README: all listed values are machine-learned estimates of what the stated method would give and should not be cited as calculations or measurements. Some random noise has been added.

For a system consisting of a single Ta interstitial where PdCu meets Ge(001) (remark: an idealized interface), the ML-r2SCAN minimum segregation energy (interface minus semiconductor interior, at the most favourable site) is -2.9 eV.
Result for one Sn atom in place of a host Si atom in the interfacial region of NbNi3/Si(111) (remark: an idealized interface), ML-r2SCAN level, segregation energy: -0.2 eV.
Note that the ML-HSE06 binding energy (drop in energy from two distant neutral defects to one neutral pair) for a single Sb atom replacing Si adjacent to Ru on the Si sublattice in Si (Fd-3m) is about 1.6 eV.
The neutral-pair binding energy for one W atom in an interstitial position in the first coordination shell of one Al atom in an interstitial position in Cu2O, according to ML-HSE06, is 2.7 eV.
The predicted neutral-pair binding energy for a pair of adjacent defects in rutile GeO2 comprising the Al interstitial and the Ag-on-Ge substitution, using ML-HSE06, is about 5.19 eV.
